Estimated by a model fitted to DFT

Q: What does estimated HSE give for Sr on Ga's site next to interstitial Li in wurtzite GaN (P63mc)?
A: The binding energy of the complex ($\mathrm{Sr_{Ga}}^{-}$ + $\mathrm{Li_{i}}^{+}$ → ($\mathrm{Sr_{Ga}}$-$\mathrm{Li_{i}}$)$^{0}$, energy cost of separating the pair) is 0.66 eV.

Q: What does estimated HSE give for $\mathrm{Be_{Ge}}$-$\mathrm{Sr_{Ge}}$ in diamond-cubic germanium?
A: The binding energy of the complex ($\mathrm{Be_{Ge}}^{2-}$ + $\mathrm{Sr_{Ge}}^{+}$ → ($\mathrm{Be_{Ge}}$-$\mathrm{Sr_{Ge}}$)$^{-}$, energy cost of separating the pair) is 1.23 eV.

Task: estimate the ML-predicted HSE result for Br on Si's site next to C on Si's site in diamond cubic Si (Fd-3m).
Answer: binding energy of the complex ($\mathrm{Br_{Si}}^{0}$ + $\mathrm{C_{Si}}^{0}$ → ($\mathrm{Br_{Si}}$-$\mathrm{C_{Si}}$)$^{0}$, energy cost of separating the pair) 0.97 eV

Q: What does surrogate HSE give for Be replacing Si adjacent to vanadium replacing Si in 4H-silicon carbide (No. 186) (remark: shallow levels aren't counted)?
A: The (-/2-) thermodynamic transition level above the valence band edge is 1.96 eV.